Machine-learning estimates, not calculations

surrogate HSE06 gives a complex of substitutional Cd on the B site and one Zr atom in place of a host B atom at nearest-neighbour separation in BN (F-43m) a binding energy, neutral complex from neutral partners of 4.45 eV.
ML-HSE06 gives the I_O-La_Hf pair in hafnon, HfSiO4 a defect-pair binding energy for I_O(+2) + La_Hf(0) → I_O–La_Hf(+2) of 1.52 eV.
ML-HSE06 gives the La_Hf-Si_O pair in monoclinic HfO2 (P21/c) a pair binding energy at total charge +3 of 1.65 eV.
ML-predicted HSE06 gives Li at a Zn site next to Na on the Zn site in zinc-blende ZnS (F-43m) an association energy for Li_Zn(-1) + Na_Zn(-1) → Li_Zn–Na_Zn(-2) of -0.46 eV.
estimated HSE06 predicts that a complex of K occupying one Sn site and the W-on-Sn substitution at nearest-neighbour separation in alpha-SnO has a reaction energy gain for K_Sn(-1) + W_Sn(+2) → K_Sn–W_Sn(+1) of 0.56 eV.
ML-predicted HSE06 predicts that the F_As-F_As pair in zinc-blende GaAs (F-43m) has a binding energy, neutral complex from neutral partners of 1.38 eV.
ML-estimated HSE06 predicts that a single Ga interstitial adjacent to the Lu-on-In substitution in CuAu-I ordered InGaAs2 (P-4m2) (an ordered alloy) has a binding energy (positive if they attract) (Lu_In(0) + Ga_i(+3) → Lu_In–Ga_i(+3)) of 0.34 eV.
surrogate HSE06 gives a complex of an interstitial Cu atom and a single B atom replacing Ga at nearest-neighbour separation in wurtzite GaN a defect-pair binding energy for B_Ga(0) + Cu_i(-1) → B_Ga–Cu_i(-1) of 1.18 eV.
ML-predicted HSE06 predicts that a Cu_i interstitial beside an Ag_Zn substitution in wurtzite ZnO has a binding energy (positive if they attract) (between neutral defects) of 2.36 eV.
estimated HSE06 predicts that In substituting for B and a single Y atom replacing B side by side in zinc-blende BAs has a neutral binding energy of -0.08 eV.
ML-estimated HSE06 gives the nearest-neighbour configuration of B on the Si sublattice and substitutional Zn on the Si site in alpha-quartz SiO2 (P3221) a binding energy (positive if they attract) (B_Si(0) + Zn_Si(+1) → B_Si–Zn_Si(+1)) of 1.23 eV.
estimated HSE06 gives a nearest-neighbor pair of substitutional Te on the O sublattice and a Na_Zn substitution in InGaZnO4 (P2/m) (an ordered alloy) a binding energy of the complex formed via Na_Zn(-1) + Te_O(0) → Na_Zn–Te_O(-1) of 0.25 eV.